Estimates for ideal, clean interfaces

Formula, Functional, Remark, Work of separation [J/m²]
Pt3Sn (111) deposited on CuAl2-structured Ta2B (101), ML-r²SCAN+rVV10, "this method has passed no lab check, and failed one on pairs that react", 4.4
YRh2 (100)/Mg (0001) interface, ML-r²SCAN+rVV10, -, 2.5
P4132 Mo3Al2C(110) on Pa-3 MgTe2(110), ML-r²SCAN+rVV10, this method failed a lab check: work of separation, 2.4
Si2N2O (100)/RbAgO (101) interface, ML-r²SCAN+rVV10, -, 0.8
Ac (100)/Hf (0001) interface, ML-r²SCAN+rVV10, -, 2.3
MoP2 (010)/Ag3Sn (001) interface, ML-r²SCAN+rVV10, -, 1.4
Cd (0001) deposited on monoclinic tungsten trioxide-structured WO3 (010), ML-r²SCAN+rVV10, this method failed a lab check: a work of adhesion's change between two substrates, 0.5
P-3m1 PtTe2(0001) on Fm-3m Pt(110), ML-r²SCAN+rVV10, -, 2.2
SnWO4 (010)/YTaO4 (001) interface, ML-r²SCAN+rVV10, -, 0.6
NbPd3 (101)/GdScO3 (110) interface, ML-r²SCAN+rVV10, this method failed a lab check: work of separation, 2.5
rhombohedral CuAlO2 (01-12)/DyCl3 (010) interface, ML-r²SCAN+rVV10, -, 0.4
Im-3m W(100) on I4/mmm SrGa4(101), ML-r²SCAN+rVV10, -, 3.8